Surrogate-model predictions for materials that may not exist (not simulated directly).

[ML-DFT (r2SCAN)] Pd8Au2Bi (C2/m): formation energy with spin-orbit coupling = -0.13 eV/atom
[ML-r2SCAN+rVV10] K2PuPa2Ta2Te11 (C2/m): spin polarisation at Fermi level = 83 %
[ML-DFT (r2SCAN)] Rh4AuGe4 (C2/m): mean interband ε2 from 800 to 2500 nm = 26.3
[ML-optB86b-vdW] (NO2)8NbSb7F48 (Immm): density = 3.23 g/cm³